# Output of a DFT surrogate for known or invented materials (not calculations)

formula; symmetry; case; functional; remark; result
orthorhombic Ga2S3 (gallium(III) sulfide); Imm2; (100) face; ML-r2SCAN; -; ionization energy 6.50 eV
LaBO3; C2/c; -; ML-r²SCAN, with HSE06's ε∞; -; static permittivity 13.1
monoclinic Pd-Ag-Au compound PdAg2Au6; C2/m; -; ML-r2SCAN; -; plasma frequency 7.12 eV
monoclinic RhO(SO4); C2/c; neutral oxygen monovacancy, O-rich; ML-r2SCAN; -; defect formation energy 1.51 eV
a-Ta0.53B0.37Y0.1; -; -; ML-r2SCAN; a learned potential made the glass; formation energy -0.18 eV/atom
monoclinic indium molybdenum nitride InMo3N5; Cm; -; ML-r2SCAN; -; mean linear thermal expansion at 300 K 5.6 ppm/K
W2C(101) with a RuAl(110) overlayer; -; -; ML-r²SCAN+rVV10; this method failed a lab check; work of separation 4.19 J/m²
ZrIr2/c-BN(110) stack; -; -; ML-r2SCAN; -; interface energy 3.55 J/m²
orthorhombic NaSeH; Ama2; -; ML-r2SCAN; -; mean electron mass 0.32 m_e
orthorhombic La-Ir-Cu compound La2Ir2Cu; Immm; (110) face; ML-r2SCAN; -; surface energy 1.08 J/m2
non-crystalline Si0.6W0.3La0.1O2.25; -; -; ML-r2SCAN; a learned potential made the glass; static dielectric constant 6.61
Y4ScAl2InO2; R-3m; (0001) surface; ML-r2SCAN; -; surface energy 1.21 J/m2
Ca2N contact to 1L-phosphorene; -; -; ML-r²SCAN+rVV10 with HSE06 band edges; this method failed a lab check; electron barrier 0.34 eV
tetragonal ZnSnAs2 (zinc tin arsenide); I-42d; arsenic monovacancy, in the growth that favours it most; ML-r²SCAN with HSE06 band edges; further charges may be stable; formation energy with Fermi level in mid gap 1.43 eV
orthorhombic yttrium manganese oxide Y2Mn2O5; Pbam; at 300 K; ML-r2SCAN; -; isotopically pure lattice thermal conductivity 3.09 W/(m K)
tetragonal potassium zinc phosphide KZnP; P4/nmm; at 300 K; ML-r2SCAN; -; isotopically pure lattice thermal conductivity 3.9 W/(m K)